Machine-learning estimates for materials that may not exist (not first-principles results).

We ran ML-r2SCAN+rVV10 on La4GaPTe2 (space group P2/m) and found that its wavelength of the reflectance dip is 582 nm.
When Au₃Ca₂HfMnNiSn₂ (space group P4/nmm, no. 129) is calculated with ML-r2SCAN, the wavelength of the reflectance dip is 511 nm.
We ran ML-r2SCAN on Cr₃GeNi₂ (space group R3̄m, no. 166) and found that its wavelength of the reflectance dip is 552 nm.
We ran ML-r2SCAN on AgNi₂Pt₉ (space group P4/mmm, no. 123) and found that its wavelength of the reflectance dip is 488 nm.